# Approximate values from a learned model for known or invented materials (not first-principles results)

Q: What does ML-r²SCAN give for NiPdAu6 [I4/mmm]?
A: The shear elastic modulus is 28 GPa.

Q: What does ML-r²SCAN give for monoclinic Ga2Ti3Sr7O16 [C2/m]?
A: The shear elastic modulus is 85 GPa.